Surrogate-model predictions

At the estimated HSE06 level, a single Ag atom replacing C next to Te substituting for C in 4H-SiC (remark: shallow levels aren't counted) shows a transition level for +3/+2 relative to the VBM of 0.2 eV. According to surrogate HSE06, La at a Hf site beside Cd in place of one Hf atom in monoclinic HfO2 [P21/c] (remark: shallow levels aren't counted) has a location of ε(+1/0) above the valence band edge of 0.26 eV.